Calculated results with some random noise added

At the approximate HSE06 level, a pair made of lithium in an interstitial position and a substitutional scandium impurity at the hafnium site in monoclinic hafnia shows an E_bind (EF at midgap, positive means attraction) of 0.67 eV. According to approximate HSE06, a pair made of a substitutional magnesium impurity at the gallium site and a substitutional fluorine impurity at the nitrogen site in GaN (gallium nitride) has an E_bind (F_N^0 + Mg_Ga^-1 ⇌ (F_N–Mg_Ga)^-1, positive means attraction) of 0.76 eV. According to approximate HSE06, C on Si's site next to interstitial Cr in diamond cubic Si in Fd-3m has an E_bind (EF at midgap, positive means attraction) of 0.12 eV.